compound, space group, case, theory, remark, result
BaSnO3/Ba0.5Sr0.5ZrO3 on Ca0.5Pb0.5Hf0.25Sn0.75O3(001), -, -, an ML model of a dielectric-dependent hybrid+SOC, this method failed a lab check, CBO (Ba0.5Sr0.5ZrO3 relative to BaSnO3) 2.3 eV
TlAgTe, Pnma, "F on Te's site, in the growth that favours it most", ML-r²SCAN+rVV10 with HSE06 band edges, further charges may be stable, formation energy (EF = Eg/2) 1.5 eV
rhombohedral In2CdCl6, "R3, no. 146", -, ML-r²SCAN+rVV10, without LO-TO splitting, highest optical phonon frequency at Γ 288 cm^-1
interface of CaSnO3 with SrHf0.25Sn0.75O3 grown on La0.5Bi0.5ScO3(001), -, -, an ML model of a dielectric-dependent hybrid+SOC, this method failed a lab check, VBO (CaSnO3 relative to SrHf0.25Sn0.75O3) -0.1 eV
"interface between TiC and Si(001), with S segregation", -, -, ML-r2SCAN, -, interfacial energy 0.9 J/m2
Co(0001) on PbWO4(001) (scheelite structure), -, -, ML-r²SCAN+rVV10, this method failed a lab check, separation work 0.9 J/m2
interface of InGaP (In content 50%) with In0.25Al0.75As0.75Sb0.25 grown on In0.625Al0.375As(001), -, -, ML-HSE06+SOC, this method failed a lab check, CBO (In0.25Al0.75As0.75Sb0.25 relative to In0.5Ga0.5P) 0.5 eV
orthorhombic Ga5Rh6Y, "Cmmm, no. 65", (131) face, ML-r2SCAN, -, workfunction 4.4 eV